Rough figures, taken from calculations and perturbed at random.

The hole barrier that approximate r2SCAN with HSE06 band edges assigns to the NbGa₃/Cd₂SeTe (001) metal-semiconductor junction (remark: this method failed its lab check) is 1.08 eV.
The binding energy (positive if they attract) (B_Si(-1) + Ga_Si(-1) → B_Si–Ga_Si(-2)) obtained with approximate HSE06 for B on Si's site next to Ga on Si's site in zinc-blende SiGe (F-43m, an ordered alloy) (remark: B_Si–Ga_Si(-2) can rearrange into a lower defect; B_Si(-1) can rearrange into a lower defect) is -0.10 eV.
The value we adopt for the approximate HSE06 migration barrier (in all three dimensions) of O-vacancy-assisted migration of O-site F in rhombohedral TaLiO₃ (+3 charge state) (remark: The guest and the vacancy have formal charges of one sign, so they may repel, and be kept together only by the definition) is about 0.95 eV.
With the approximate HSE06 functional, the binding energy (positive if they attract) (between neutral defects) for a N–F defect pair (N_O–Fᵢ) in quartz (SiO₂) (P3₂21) (remark: N_O–F_i can rearrange into a lower defect; F_i can rearrange into a lower defect) works out to 3.04 eV.
Evaluating the hole barrier from the lower sheet into the upper for a bilayer with PtSeTe on top of WTeS (remark: this method failed a lab check: barrier for holes) with approximate r2SCAN+rVV10 with HSE06 band edges gives about -0.79 eV.
Approximate r2SCAN+rVV10 puts the work of separation for Pnma TiB(101) on Fm-3m Mg2Si(111) (remark: this method failed a lab check: work of separation) at 2.10 J/m².
The binding energy (positive if they attract) (Fermi level at the valence band's top) obtained with approximate HSE06 for a B–In defect pair (B_Ga–In_Ga) in gallium nitride GaN is about 0.17 eV.
When O as an interstitial at the interface of Si on Si0.75Ge0.25(001) (0.83×10¹⁴ per cm²) (remark: the alloy is an ordered stand-in; a nearly equal site gives another shift) is treated with approximate r²SCAN, the shift of the band offsets (Si less Si0.75Ge0.25) is 0.01 eV.
